Approximate values from a learned model for known or invented materials (not simulated directly):

ML-r²SCAN with HSE06 band edges gives Y₅Si₃ in contact with SiGe(001) (remark: this method failed a lab check) a φBn of 0.33 eV.
ML-r²SCAN with HSE06 band edges gives ErZn₁₂ in contact with AlN(0001̄) (remark: this method failed a lab check; 4f levels left out) a φBn of 3.12 eV.
ML-r²SCAN with HSE06 band edges gives LaPt₅ in contact with Si(110) (remark: this method failed a lab check) a φBn of 0.67 eV.
ML-r²SCAN with HSE06 band edges predicts that ScSn2 on c-BN(110) (remark: this method failed a lab check) has a φBn of 2.49 eV.
ML-r²SCAN with HSE06 band edges predicts that La3Se4 on AlN(0001) (remark: this method failed a lab check) has a φBn of 1.15 eV.
ML-r²SCAN with HSE06 band edges predicts that LaB₆ in contact with BAs(001) (remark: this method failed a lab check) has a φBn of 1.25 eV.
ML-r²SCAN with HSE06 band edges gives CaAl₂ in contact with GaN(101̄0) (remark: this method failed a lab check) a φBn of 0.81 eV.
ML-r²SCAN with HSE06 band edges gives Ru₂B₃ in contact with 3C-SiC(001) (remark: this method failed a lab check) a φBn of 0.59 eV.
ML-r²SCAN with HSE06 band edges predicts that Rh₂Sn in contact with Ge(111) (remark: this method failed a lab check) has a φBn of 0.68 eV.
ML-r²SCAN with HSE06 band edges predicts that ScB₁₂ in contact with Ga₂AsSb(001) (remark: this method failed a lab check) has a φBn of 0.03 eV.
ML-r²SCAN with HSE06 band edges gives TiPt₈ in contact with AlGaAs₂(110) (remark: this method failed a lab check) a φBn of 0.89 eV.
ML-r²SCAN with HSE06 band edges gives Hf₅Si₃ in contact with 3C-SiC(110) (remark: this method failed a lab check) a φBn of 0.46 eV.